formula, space group, theory, remark, highest zone-center phonon frequency [cm⁻¹]
BaSrCaLa3Te6, C2, ML-r2SCAN+rVV10, without LO-TO splitting, 159
Ca2 O4 Ti1, P2₁, ML-r2SCANh, without LO-TO splitting, 804
Al1 B2 Eu1 O9 Sc2, Cmcm, ML-DFT-r2SCAN, without LO-TO splitting, 1139
C6 Ga1 N6 Y1, Cm, ML-DFT-r2SCAN, without LO-TO splitting, 2456
La2Si2O7, Fd-3m, ML-DFT-HSE06, without LO-TO splitting, 775
Co1 O7 Sn1 V2, P1, ML-DFT-r2SCAN, without LO-TO splitting, 815
MnSbMo3S7, P-1, ML-r2SCAN+rVV10, without LO-TO splitting, 414
I8 K7, C2/m, ML-r2SCAN+D4, without LO-TO splitting, 140
MgSiP2, P-4m2, ML-r2SCANh, without LO-TO splitting, 487
EuSr2Bi2, P-3m1, ML-PBEsol+U, without LO-TO splitting, 118
Li1 O10 Si1 U1 V2, C2/c, ML-PBEsol+U, without LO-TO splitting, 1042
Cr1 O6 Sr2 Tc1, P2₁/c, ML-DFT-r2SCAN, without LO-TO splitting, 772